Machine-learning estimates, not calculations

{"compound": "cubic Sc2O3", "space_group": "Ia-3", "system": "complex of Be on the Sc site and Hf on the Sc site", "method": "ML-estimated HSE06", "binding energy evaluated at the conduction band's bottom [eV]": 0.23}
{"compound": "wurtzite GaN", "system": "complex of Mn at a Ga site and a Zn_Ga substitution", "method": "ML-HSE06", "remark": "shallow levels aren't counted", "transition level above valence band (0/-1) [eV]": 1.33}
{"compound": "4H-SiC", "system": "interstitial Ca, q = +2", "method": "ML-estimated r2SCAN", "kinetic barrier to long-range diffusion [eV]": 2.26}
{"compound": "diamond cubic Si", "space_group": "Fd-3m", "system": "Pd on the Si sublattice immediately neighbouring substitutional N on the Si site", "method": "estimated HSE06", "complex binding energy with E_F at the valence band's top [eV]": 1.09}
{"compound": "θ-Al2O3", "system": "As_Al-V_Al pair carrying total charge -1", "method": "estimated r2SCAN", "migration barrier [eV]": 3.28}
{"compound": "h-BN", "space_group": "P63/mmc", "system": "P_N substitutional defect and Al occupying one B site on neighbouring sites", "method": "ML-predicted HSE06", "remark": "shallow levels aren't counted", "transition level above valence band (+3/+2) [eV]": 0.38}
{"compound": "AlN", "system": "+1 state of B atom at an interstitial site, wurtzite", "method": "ML-predicted r2SCAN", "migration barrier [eV]": 1.19}
{"compound": "monoclinic HfO2", "system": "N(i)^+3", "method": "ML-r2SCAN", "diffusion barrier [eV]": 1.84}
{"compound": "InGaZnO4", "space_group": "P2/m", "system": "nearest-neighbor pair of an iron atom at an interstitial site and substitutional calcium on the gallium sublattice, an ordered alloy", "method": "ML-estimated HSE06", "remark": "shallow levels aren't counted", "position of the +3/+2 level above the VBM [eV]": 0.34}
{"compound": "β-Si3N4", "system": "Al on Si's site next to Al on Si's site", "method": "surrogate HSE06", "binding energy (positive if they attract) (Al_Si(-1) + Al_Si(0) → Al_Si–Al_Si(-1)) [eV]": 0.24}
{"compound": "CuAu-I ordered InGaAs2", "space_group": "P-4m2", "system": "first-neighbour pair formed by substitutional N on the As site and the Sr_In substitutional defect, an ordered alloy", "method": "estimated HSE06", "binding energy (positive if they attract) (between neutral defects) [eV]": 0.79}
{"compound": "monoclinic ZrO2", "space_group": "P21/c", "system": "Cl atom occupying an O site next to I in place of one O atom", "method": "ML-HSE06", "binding energy when E_F lies at mid-gap [eV]": 0.3}